ML-r²SCAN+rVV10 predicts that the CuZn(110)/NaF(001) interface has an equilibrium interfacial distance d_0 of 2.71 Å.